crystal & symmetry & system & method & result \\
\hline
VMoS2Sb2(001) surface & No. 51 & - & ML-RPBE & ΔE_OH* (RPBE) 0.57 eV \\
titanium mononitride(111) surface & No. 63 & - & an ML model of the study of adsorption in HSE06 (starting from r2SCAN's structures) & ΔE_ads(OH) at the HSE06 level -1.36 eV \\
MgPd2Ga(023) surface & No. 63 & - & ML-r²SCAN & NH3 adsorption energy using the regularized-restored SCAN (r²SCAN) functional -0.82 eV \\
C6H2Cl3OTl(11-1) surface & No. 15 & - & ML-RPBE & E_ads(Cl) from RPBE 0.36 eV \\
YIrGe(101) surface & No. 62 & - & ML-r²SCAN & NH2 adsorption energy using the regularized-restored SCAN (r²SCAN) functional -1.17 eV \\
MgGaP3Au3(001) surface & No. 42 & - & ML-RPBE & ΔE_CO* (RPBE) -0.28 eV \\
Mn2RuGa(110) surface & No. 216 & - & ML-r²SCAN & adsorption energy E_ads of H at the r2SCAN level -0.71 eV \\
MnCoAl2(102) surface & No. 123 & - & an ML model of the study of adsorption in HSE06+D4 (starting from r2SCAN's structures) & energy of adsorption of oxygen from D4-corrected HSE06 -1.38 eV \\
ErAuSn(21-30) surface & No. 186 & - & ML-RPBE & ΔE_CO* (RPBE) -0.91 eV \\
SrLaGaO4 & P212121 & (120) surface & an ML model of the study of adsorption in HSE06 (starting from r2SCAN's structures) & E_ad of F using HSE06 -0.13 eV \\
Re4AuB4(015) surface & No. 71 & - & ML-RPBE & ΔE_CH3* (RPBE) 0.26 eV \\
ScPtIn(410) surface & No. 62 & - & ML-RPBE & E_ads(H) from RPBE -0.34 eV \\